Learned estimates of DFT results for real and hypothetical materials (not calculations)

Task: estimate the ML-r2SCAN meta-GGA result for the (1 0 0) face of Ti6InBi (space group Pm-3).
Answer: surface energy 1.53 J/m²

Task: estimate the ML-r2SCAN meta-GGA result for the (1 1 1) face of BaBe12Hg3Te16 (space group I-43m).
Answer: surface energy 0.43 J/m²